Approximate values from a learned model for possibly hypothetical materials (not calculations):

[ML-r2SCAN+rVV10 with HSE06 band edges] cubic CaO(100)/orthorhombic Si2N2O(110) heterojunction: valence band offset (film relative to the substrate) = -0.43 eV
[ML-r2SCAN+rVV10 with HSE06 band edges] tetragonal ZrO2(100)/hexagonal BN(0001) heterojunction, lattice match 2: valence band offset (film relative to the substrate) = -0.21 eV
[ML-r2SCAN+rVV10 with HSE06 band edges] orthorhombic Au2O3(010)/tetragonal BaTiO3(110) heterojunction, lattice match 2: valence band offset (film relative to the substrate) = 0.59 eV
[ML-r2SCAN+rVV10 with HSE06 band edges] orthorhombic SrZrO3(001)/tetragonal ZnF2(100) heterojunction: valence band offset (film relative to the substrate) = 1.50 eV
[ML-r2SCAN+rVV10 with HSE06 band edges] cubic Cs2TeCl6(100)/tetragonal HfO2(101) heterojunction: valence band offset (film relative to the substrate) = 1.37 eV
[ML-r2SCAN+rVV10 with HSE06 band edges] orthorhombic Sc2Te3(001)/hexagonal MoTe2(0001) heterojunction: valence band offset (film relative to the substrate) = 0.63 eV
[ML-r2SCAN+rVV10 with HSE06 band edges] c-BN(100)/tetragonal BaWO4(001) heterojunction: valence band offset (film relative to the substrate) = 2.92 eV
[ML-r2SCAN+rVV10 with HSE06 band edges] δ-ZnCl2(010)/cubic ScN(100) heterojunction: valence band offset (film relative to the substrate) = -2.83 eV
[ML-r2SCAN+rVV10 with HSE06 band edges] Pbcn Rh2O3(100) on Pnma SrHfO3(010): valence band offset (film relative to the substrate) = 1.22 eV
[ML-r2SCAN+rVV10 with HSE06 band edges] tetragonal Sr3SiO5(101)/cubic Rb2O(111) heterojunction: valence band offset (film relative to the substrate) = -1.59 eV
[ML-r2SCAN+rVV10 with HSE06 band edges] monoclinic XeF4(11-1)/cubic InP(110) heterojunction: valence band offset (film relative to the substrate) = -1.89 eV
[ML-r2SCAN+rVV10 with HSE06 band edges] Pnma Sr3SiO(100) on Fm-3m CaF2(111): valence band offset (film relative to the substrate) = 7.04 eV
[ML-r2SCAN+rVV10 with HSE06 band edges] orthorhombic LaYO3(001)/rhombohedral KHoS2(0001) heterojunction (remark: 4f levels left out): valence band offset (film relative to the substrate) = -1.98 eV
[ML-r2SCAN+rVV10 with HSE06 band edges] tetragonal BaWO4(001)/hexagonal MoS2(0001) heterojunction: valence band offset (film relative to the substrate) = -2.34 eV
[ML-r2SCAN+rVV10 with HSE06 band edges] cubic Cu3TaS4(110)/hexagonal GaS(0001) heterojunction: valence band offset (film relative to the substrate) = 1.13 eV
[ML-r2SCAN+rVV10 with HSE06 band edges] orthorhombic SiSe2(110)/hexagonal Si3N4(10-10) heterojunction: valence band offset (film relative to the substrate) = -0.20 eV